crystal & space group & method & reflectivity (633 nm) [%] \\
\hline
TmTe5 & Cmcm & ML-r2SCAN+rVV10 & 58.0 \\
calcium strontium palladium germanide (CaSrPdGe2) & No. 12 & ML-r²SCAN & 41.8 \\
V-Ta-Pt compound V6Ta5Pt & No. 71 & ML-r²SCAN & 59.7 \\
protactinium beryllium boride (Pa2BeB10) & No. 123 & ML-r²SCAN & 46.7 \\
Tb-Ir-Ga compound Tb2Ir2Ga & No. 15 & ML-r²SCAN & 49.7 \\
LaGe2Al & No. 63 & ML-r²SCAN & 55.2 \\
nickel selenide (NiSe2) & No. 14 & ML-r2SCAN+rVV10 & 47.5 \\
lanthanum iron cobalt carbide (LaFeCoC2) & No. 119 & ML-r²SCAN & 52.9 \\
YNi3P2 & C2/m & ML-r²SCAN & 47.3 \\
Ca-Cu-Mn compound CaCu2Mn5 & No. 71 & ML-r²SCAN & 56.2 \\
TaTeS & No. 11 & ML-r²SCAN & 40.8 \\
Hf-Zr-Pd-Sn compound HfZrPdSn & No. 7 & ML-r²SCAN & 49.4 \\
Y-Ni-Au compound Y5NiAu4 & No. 1 & ML-r²SCAN & 58.1 \\
Ac-Hf-Fe-Ag compound Ac6HfFeAg4 & No. 160 & ML-r²SCAN & 58.7 \\
Ca-Ni-Pd-Ga compound CaNiPd2Ga4 & No. 166 & ML-r²SCAN & 57.9 \\
Fe-Cu-Ni-Pd compound Fe2Cu3NiPd6 & No. 8 & ML-r²SCAN & 65.8 \\
Zr25Bi9Sb6O5 & No. 139 & ML-r²SCAN & 49.1 \\
Mn-Ga-Al compound MnGa2Al2 & No. 224 & ML-r²SCAN & 50.5 \\
zirconium indium copper fluoride (Zr2In18Cu12F) & No. 87 & ML-r²SCAN & 70.1 \\
La-Sr-Cd compound La2Sr2Cd & No. 65 & ML-r²SCAN & 63.1 \\
chromium zinc selenide (Cr4ZnSe3) & No. 139 & ML-r2SCAN+rVV10 & 37.0 \\
praseodymium cobalt nickel boride (Pr3Co11Ni2B5) & No. 191 & ML-r²SCAN & 57.8 \\
Sc4CSnTe2 & No. 10 & ML-r²SCAN & 40.5 \\
Zr-Rh-Sn compound Zr6RhSn2 & No. 226 & ML-r²SCAN & 53.0 \\
Ba7EuSn7Pd3Pt7 & No. 1 & ML-r²SCAN & 47.3 \\
Sr6Sn2Pd6Au3 & Imm2 & ML-r2SCAN+rVV10 & 50.5 \\
BaPdAuNb2 & P21/m & ML-r2SCAN+rVV10 & 51.5 \\
In3Ga2Sn3 & Immm & ML-r²SCAN & 87.4 \\
Pd6Zn5Ti & Immm & ML-r²SCAN & 59.2 \\
Ta2MgCu3 & P-3m1 & ML-r²SCAN & 54.5 \\
Sr-Rh-Al compound SrRh2Al5 & No. 71 & ML-r²SCAN & 63.2 \\
MnAu2 & I4/mmm & ML-r²SCAN & 52.2 \\